silver aluminum telluride AgAlTe₂ (I4̄2d, tetragonal)
functional: ML-r2SCAN+rVV10
zone-center wavenumber νLO of the highest longitudinal mode: 329 1/cm

lanthanum chromium oxide La₂CrO₆ (P1̄, triclinic)
functional: ML-r²SCAN
zone-center wavenumber νLO of the highest longitudinal mode: 1015 1/cm